Machine-learning estimates, not calculations

[ML-r2SCAN+rVV10] NbSi2 (0001)/Sr4As2O (101) interface (remark: this method failed a lab check: work of separation): work of separation = 1.39 J/m²
[ML-r2SCAN+rVV10] Ir (111)/VTc (111) interface: work of separation = 5.63 J/m²
[ML-r2SCAN+rVV10] SrF2 (110)/CaCN2 (11-20) interface: work of separation = 0.82 J/m²
[ML-r2SCAN+rVV10] Fe2B (211)/CsBr (110) interface (remark: this method failed a lab check: work of separation): work of separation = 0.37 J/m²
[ML-r2SCAN+rVV10] GaP (111)B/hexagonal ZnS (0001)B interface: work of separation = 0.49 J/m²
[ML-r2SCAN+rVV10] Al (111)/Zr2Se (010) interface: work of separation = 2.34 J/m²
[ML-r2SCAN+rVV10] Ti (0001)/Sn (100) interface: work of separation = 2.99 J/m²
[ML-r2SCAN+rVV10] BaSrTi2O6 (100) [perovskite (110)]/GdScO3 (001) interface: work of separation = 2.87 J/m²
[ML-r2SCAN+rVV10] FeNi3 (111)/V (110) interface: work of separation = 5.55 J/m²
[ML-r2SCAN+rVV10] TaGe2 (0001)/ZrIr3 (111) interface: work of separation = 4.58 J/m²
[ML-r2SCAN+rVV10] P4/nmm AgLaOS(001) on Fm-3m Li2O(111): work of separation = 0.78 J/m²
[ML-r2SCAN+rVV10] Pd3S (110)/MoB2 (10-11) interface: work of separation = 3.58 J/m²
[ML-r2SCAN+rVV10] Cd (0001)/Hf5Al3N (0001) interface: work of separation = 2.17 J/m²
[ML-r2SCAN+rVV10] Co2Si (001)/NbP (001) interface: work of separation = 4.14 J/m²
[ML-r2SCAN+rVV10] CuAu (101) deposited on VSi-terminated A15-structured V3Si (001) (remark: this method has passed no lab check, and failed one on pairs that react): work of separation = 3.37 J/m²
[ML-r2SCAN+rVV10] I4/mmm Sr3Ti2O7(001) on I4/mmm SrO2(001): work of separation = 0.55 J/m²